formula; space group; theory; estimated bandgap energy [eV]
Ba4CoOs2O12; R-3m; ML-r²SCAN+U; 0.00